* GaN(0001) covered by Zr₅Pb₃: ML-r2SCAN interface energy per unit area 0.50 J m⁻²
* Ge(110) covered by MoNi₃: ML-r2SCAN interface energy per unit area 0.60 J m⁻²
* WIr on CdZnTe2(001): ML-r2SCAN interface energy per unit area 1.53 J m⁻²
* α-Ga₂O₃(0001) covered by Os: ML-r2SCAN interface energy per unit area 3.20 J m⁻²
* CdSe(101̄0) covered by ScCu: ML-r2SCAN interface energy per unit area -1.30 J m⁻²
* CdTe(110) covered by RuGa: ML-r2SCAN interface energy per unit area 0.84 J m⁻²
* InAlAs₂(001) covered by LaH₂: ML-r2SCAN interface energy per unit area -0.86 J m⁻²
* MgGa2 on Si(111), with segregated S: ML-r2SCAN interface energy per unit area 0.23 J m⁻²
* ZnSe(110) covered by YGa: ML-r2SCAN interface energy per unit area -1.49 J m⁻²
* Cr3Si on GaSb(110): ML-r2SCAN interface energy per unit area 2.00 J m⁻²
* 4H-SiC(0001) covered by Rh: ML-r2SCAN interface energy per unit area -0.63 J m⁻²
* ZnO(101̄0) covered by Y: ML-r2SCAN interface energy per unit area -7.10 J m⁻²
* InP(001) covered by YZn₁₂: ML-r2SCAN interface energy per unit area 0.50 J m⁻²
* AlGaN₂(0001̄) covered by VNi₃: ML-r2SCAN interface energy per unit area 2.02 J m⁻²
* CdS(0001) covered by Sc₃Si₅: ML-r2SCAN interface energy per unit area -1.08 J m⁻²
* InAs(001) covered by Y₅Si₃: ML-r2SCAN interface energy per unit area -1.13 J m⁻²
* InGaP₂(001) covered by ScCu₂Ga: ML-r2SCAN interface energy per unit area -0.22 J m⁻²
* CdTe(001) covered by YIr₂: ML-r2SCAN interface energy per unit area 0.46 J m⁻²
* 4H-SiC(0001) covered by WNi₄: ML-r2SCAN interface energy per unit area 1.29 J m⁻²
* AlSb(001) covered by CuTe: ML-r2SCAN interface energy per unit area 0.26 J m⁻²
* WIr3 on CdS(0001): ML-r2SCAN interface energy per unit area 1.60 J m⁻²
* ZnO(101̄0) covered by Ti₄P₃: ML-r2SCAN interface energy per unit area -0.73 J m⁻²
* InGaAs₂(110) covered by Y₂In: ML-r2SCAN interface energy per unit area -1.65 J m⁻²
* ZnS(001) covered by YRh₂: ML-r2SCAN interface energy per unit area -0.39 J m⁻²